Calculated results with some random noise added

With approximate HSE06, we obtain for the Hf_Al-V_O pair in α-Al2O3 a binding energy (positive if they attract) (Fermi level at the valence band's top) of -1.31 eV.

With approximate HSE06, we obtain for B occupying one Ga site next to the Mn-on-Ga substitution in wurtzite GaN (P63mc) a binding energy of the complex formed via B_Ga(0) + Mn_Ga(-1) → B_Ga–Mn_Ga(-1) of -0.09 eV.

Calculations on the silicon vacancy beside scandium replacing a silicon atom in 4H-SiC (P63mc) with approximate HSE06 (remark: Sc_Si–v_Si(0) can rearrange into a lower defect; the host may rearrange around Sc_Si–v_Si(0); Sc_Si–v_Si can rearrange into a lower defect; v_Si can rearrange into a lower defect) yield a neutral binding energy of 1.23 eV.

With approximate HSE06, we obtain for a H interstitial next to an extra, interstitial H atom in α-quartz SiO2 (remark: H_i–H_i(+2) is lower with its parts further apart) a binding energy (positive if they attract) (Fermi level at the valence band's top) of -1.33 eV.

Calculations on a complex of substitutional strontium on the hafnium sublattice and a Sr_Hf substitution in HfZrO4 (Pc) (an ordered alloy) with approximate HSE06 (remark: Sr_Hf–Sr_Hf(-4) can rearrange into a lower defect) yield a pair binding energy at total charge -4 of -0.47 eV.

Calculations on substitutional aluminum on the germanium sublattice beside substitutional aluminum on the germanium sublattice in rutile GeO2 (P42/mnm) with approximate HSE06 yield a reaction energy gain for Al_Ge(0) + Al_Ge(0) → Al_Ge–Al_Ge(0) of 0 eV.

With approximate HSE06, we obtain for Ge in place of one Si atom paired with interstitial Li in diamond cubic Si a Fermi-level-dependent binding energy at the valence band's top of -0.04 eV.

Calculations on a single Ga vacancy and a single N atom replacing O on neighbouring sites in InGaZnO4 (P2/m) (an ordered alloy) with approximate HSE06 (remark: the host may rearrange around N_O–v_Ga(0); the host may rearrange around v_Ga(0); v_Ga can rearrange into a lower defect) yield a binding energy (positive if they attract) (between neutral defects) of 2.99 eV.

Calculations on the nearest-neighbour configuration of Al substituting for B and substitutional O on the N site in bulk hexagonal BN with approximate HSE06 yield a binding energy (positive if they attract) (Al_B(0) + O_N(+1) → Al_B–O_N(+1)) of 1.52 eV.

With approximate HSE06, we obtain for a complex of the V_Hf defect and interstitial H at nearest-neighbour separation in monoclinic HfO2 (P21/c) (remark: the host may rearrange around v_Hf–H_i(0); the host may rearrange around v_Hf(0)) a binding energy in the neutral charge state of 5.27 eV.

Calculations on C on O's site next to Ge on Zr's site in baddeleyite (ZrO2) with approximate HSE06 (remark: the host may rearrange around C_O(+4)) yield an association energy for C_O(+4) + Ge_Zr(0) → C_O–Ge_Zr(+4) of 2.43 eV.

With approximate HSE06, we obtain for a P_Ge substitution beside P replacing a Ge atom in diamond-cubic Ge an energy lowering upon pairing, P_Ge(+1) + P_Ge(+1) + 2 e⁻ → P_Ge–P_Ge(0) of 0.2 eV.

With approximate HSE06, we obtain for Mg on the In site paired with N at an O site in c-In2O3 (remark: the host may rearrange around Mg_In–N_O(+4)) a binding energy (positive if they attract) (Mg_In(0) + N_O(+4) → Mg_In–N_O(+4)) of 2.26 eV.

With approximate HSE06, we obtain for substitutional Si on the Al sublattice beside substitutional Mg on the Al sublattice in wurtzite AlN (P63mc) a binding energy, neutral complex from neutral partners of 5.66 eV.

With approximate HSE06, we obtain for Al on La's site next to Y on La's site in hexagonal La2O3 (remark: the host may rearrange around Al_La–Y_La(+1)) a binding energy (positive if they attract) (Al_La(+1) + Y_La(0) → Al_La–Y_La(+1)) of -0.25 eV.